Estimates, from a fitted model

For each compound: ML-estimated Debye characteristic temperature [K]; ML-estimated thermal conductivity [W/(m K)]; ML-estimated shear modulus [GPa]; ML-estimated highest zone-centre phonon frequency [cm⁻¹]
CdPt5P is 235 26.9 65 336
EuN2Sb2 is 240 4.17 31.7 541
LaSiCd3 is 247 5.5 35.3 246
Pt4AlCe is 255 11.1 66 318
ScNbTiVYb is 230 9.4 29.9 278
GeHfGa is 324 13.6 67 244
Mg15Si1.95Ge0.05Ir5 is 330 20.5 40.1 379
Au0.1Pd0.9Te2 is 207 15.4 25.8 185
W2Zr3O12 is 473 3.98 80 943
BeGeP2 is 554 56 67 602
LaCu0.97Sb1.7P0.3 is 243 14.5 31.7 221
SnBa3 is 133 0.57 10.2 102
KSi13 (No. 226) is 526 16.5 51 522
GaPd2Yb2 is 196 18.9 28.5 194
Zr1.8Rh2Ge1.2 (No. 136) is 370 9.1 88 270
Nb3Mn0.2Cr0.8S6 (No. 182) is 396 3.14 63 427
P4/mmm ZnGaV2 is 441 26.5 75 300
SbAu0.88Ir0.12Ge is 220 1.77 33.2 237
SiAlPd2 is 300 26.2 51 351
P4/mmm Al8CrEu2 is 387 10.3 50 342
Kr0.99S0.01 is 72.8 2.96 1.55 141
Rh0.95Cu0.05 is 471 114 134 243
Ti5GeSi2 is 527 12.8 93 447
NiLa2BaO5 is 333 2.20 57 728